Estimates, from a fitted model

For each compound: ML-estimated Debye temperature [kelvins]; ML-estimated melting point [kelvin]
SmGe₂Pd₂ (space group I4/mmm): 280 1673
La₃Co₄Pt₁₃ intermetallic: 278 1900
YNbTi intermetallic: 247 1566
Mo3AsN: 403 1865
Hf₁.₂₃Ni₂Sn₁.₇₇ intermetallic: 313 1601
lutetium nickel copper silicide (LuNi₀.₆₅₉₆Cu₀.₀₂₀₄Si₃.₁₃): 470 1551
ScSbO₄: 611 2121
LaAlPt: 212 1734
Re₇Sc₃ intermetallic: 282 2681
CsGe₂As₂: 195 989
NdRuPS: 340 1807
hafnium iridium germanide (HfIrGe): 288 2268
KReSO₃: 204 851
Tb₂HfSi₂Pt₇: 258 1962
LiZr intermetallic: 290 1040
aluminum silicide (Al₀.₉₄Si₀.₀₆) (space group Fm3̄m): 449 906